Surrogate-model predictions

monoclinic HfO₂, hafnium interstitial neighboring a bromine-for-oxygen substitution (Hfᵢ–Br_{O}) / ML-estimated hybrid DFT (HSE06) (remark: shallow levels aren't counted) / transition level above valence band (+5/+4) 3.24 eV